Estimates for ideal, clean interfaces

ML-estimated r2SCAN+rVV10 gives Sr (10-10) (P63/mmc)/Li (111) (Im-3m) an interfacial work of separation of 0.83 J m⁻².

ML-estimated r2SCAN+rVV10 predicts that Cmcm FeAl6(111) on Pm-3m YAg(100) has an interfacial work of separation of 2.59 J m⁻².

ML-estimated r2SCAN+rVV10 predicts that GaF3 (01-12) (R-3c)/GaN (10-10) (P63mc) has an interfacial work of separation of 1.13 J m⁻².

ML-estimated r2SCAN+rVV10 predicts that Fm-3m Ca(110) on F-43m ZnSe(110) (remark: this method failed a lab check: work of separation) has an interfacial work of separation of 1.69 J m⁻².